In contrast, Ti0.36Hf0.64N has an ML-estimated highest phonon frequency of 510 cm⁻¹.
In contrast, Cu1 Dy1 Ge1 has an ML-estimated highest phonon frequency of 240 cm⁻¹.